Surrogate-model predictions for real and hypothetical materials (not calculations).

1. Fm-3m BaO(100) on R3m GeTe(11-20): ML-r2SCAN+rVV10 shortest nearest-neighbour distance across the interface 1.95 Å
2. cubic TaN (100) with a C15 PrMg2 (111) overlayer, lattice match 2: ML-r2SCAN+rVV10 shortest nearest-neighbour distance across the interface 2.18 Å
3. bcc V (110) with a trigonal SiTe2 (10-10) overlayer, lattice match 2: ML-r2SCAN+rVV10 shortest nearest-neighbour distance across the interface 2.47 Å
4. α-Li3N (10-10) with a tetragonal AlInP2 (001) [zincblende (100)] overlayer: ML-r2SCAN+rVV10 shortest nearest-neighbour distance across the interface 2.09 Å